The point defect H$_{\mathrm{i}}$ in kesterite-type Cu$_{2}$ZnGeSe$_{4}$ was studied in an ML model of the study of a defect (r2SCAN+rVV10, against HSE06's band edges) (remark: further charges may be stable), where its defect's formation energy in mid-gap, under the growth that favours it equals 1.74 eV.
Within ML-HSE06, NaCrGeS$_{3}$ [P2$_{1}$/m] is found to have an estimated band gap of 1.61 eV.
Within ML-r2SCAN+rVV10 with HSE06 band edges, Fm-3m Pd(100) on Cmce Ba5Sb4(001) (remark: this method failed a lab check) is found to have an electron barrier of 0.34 eV.
the TiMnCo$_{2}$ (211) surface [P4/mmm] was studied in ML-r²SCAN, where its surface energy equals 2.66 J/m².
melt-quenched amorphous germanium-arsenic-tellurium (12 at.% Ge, 69 at.% As and 19 at.% Te) was studied in ML-r2SCAN+rVV10 (remark: a learned potential made the glass), where its density equals 5.04 g/cm³.
Ca$_{8}$Pt$_{8}$GeTi$_{7}$O$_{32}$ [Cm] was studied in ML-HSE06, where its estimated band gap equals 2.10 eV.
Within ML-r²SCAN, Hf5InSb3 [P63/mcm] is found to have a plasma frequency of 2.58 eV.
Within ML-r²SCAN, melt-quenched amorphous Zn$_{17.1}$In$_{16.3}$Ge$_{8.4}$O$_{58.2}$ (remark: a learned potential made the glass) is found to have a static dielectric constant of 13.5.
Within an ML model of a dielectric-dependent hybrid+SOC, AgNbO3/CaHf0.5Ti0.5O3 on Ba0.5Ca0.5TiO3(001) (remark: this method failed a lab check) is found to have an electron barrier from the first layer into the second of 1.61 eV.
Within ML-r²SCAN, Sr$_{4}$Ga$_{6}$Cu$_{2}$Pd$_{9}$O$_{3}$ [R-3m] is found to have an estimated band gap of 0.00 eV.
Zn$_{3}$InGaTe$_{2}$Se$_{4}$ [R3] was studied in ML-HSE06, where its estimated band gap equals 1.97 eV.
R-3m CdCl2(0001) on R-3m TlErS2(0001) was studied in ML-r2SCAN+rVV10 with HSE06 band edges (remark: 4f levels left out), where its valence offset (film less substrate) equals -4.69 eV.